According to ML-r2SCAN, a BaPt/ZrO2 gate stack (remark: a learned potential made the glass; this method failed a lab check) has an effective work function of 3.6 eV. According to ML-r2SCAN, a PtW/ZrO2 gate stack (remark: a learned potential made the glass; this method failed a lab check) has an effective work function of 4.4 eV. According to ML-r2SCAN, a largely disordered ReTl/ZrO2 gate stack (remark: a learned potential made the glass; this method failed a lab check) has an effective work function of 4.0 eV. At the ML-r2SCAN level, a Sb3Ca/SiO2 gate stack (remark: a learned potential made the glass; this method failed a lab check) shows an effective work function of 3.4 eV. At the ML-r2SCAN level, a RhTi/ZrO2 gate stack, with 2 O/nm² at the interface (remark: a learned potential made the glass; this method failed a lab check) shows an effective work function of 3.9 eV. At the ML-r2SCAN level, a GaNb/ZrO2 gate stack (remark: a learned potential made the glass; this method failed a lab check) shows an effective work function of 4.1 eV. According to ML-r2SCAN, a crystalline Sc3Zr/ZrO2 gate stack (remark: a learned potential made the glass; this method failed a lab check) has an effective work function of 3.5 eV. According to ML-r2SCAN, a MgBi/HfO2 gate stack, with 2 O/nm² at the interface (remark: a learned potential made the glass; this method failed a lab check) has an effective work function of 3.7 eV. According to ML-r2SCAN, a crystalline Mo3WC4/HfO2 gate stack (remark: a learned potential made the glass; this method failed a lab check) has an effective work function of 4.3 eV. According to ML-r2SCAN, a Re3Ta/Al2O3 gate stack (remark: a learned potential made the glass; this method failed a lab check) has an effective work function of 4.1 eV. At the ML-r2SCAN level, a crystalline MoScN2/ZrO2 gate stack, with 2 O/nm² at the interface (remark: a learned potential made the glass; this method failed a lab check) shows an effective work function of 4.5 eV. At the ML-r2SCAN level, crystalline Ir3Ni on amorphous SiO2 (remark: a learned potential made the glass; this method failed a lab check) shows an effective work function of 5.1 eV. According to ML-r2SCAN, a Zn/HfO2 gate stack (remark: a learned potential made the glass; this method failed a lab check) has an effective work function of 3.9 eV. At the ML-r2SCAN level, crystalline ZrAlN2 on amorphous HfO2 (remark: a learned potential made the glass; this method failed a lab check) shows an effective work function of 3.4 eV. At the ML-r2SCAN level, a Sb3Hf/Al2O3 gate stack, with 7 O/nm² at the interface (remark: a learned potential made the glass; this method failed a lab check) shows an effective work function of 4.9 eV. According to ML-r2SCAN, Zr3Sr on amorphous HfSiO4 (remark: a learned potential made the glass; this method failed a lab check) has an effective work function of 3.6 eV.